Rough figures, taken from calculations and perturbed at random.

We report the approximate HSE06 hybrid DFT energy of the highest-lying transition state in which the impurity atom moves for C migration by the vacancy mechanism in HfSiO4 (I41/amd, zircon-type, on O's site, paired with a vacancy of O, charge -2) (remark: At the highest saddle the closed shell isn't the lowest electronic state) as about 3.0 eV.
Our approximate r2SCAN meta-GGA estimate of the energy of the highest-lying transition state in which the impurity atom moves for Zr migration by the vacancy mechanism in W (Im-3m, bcc, on W's site, paired with a vacancy of W) is 0.82 eV.
Our approximate r2SCAN meta-GGA estimate of the energy of the highest-lying transition state in which the impurity atom moves for migration of the Ge_C–V_C pair in diamond-cubic carbon (q=-2) is about 8.12 eV.
For migration of the Mg_Zr–V_Zr pair in monoclinic zirconium oxide (q=-6) (remark: The guest and the vacancy have formal charges of one sign, so they may repel, and be kept together only by the definition), the energy of the highest-lying transition state in which the impurity atom moves at the approximate HSE06 hybrid DFT level of theory is about 1.55 eV.
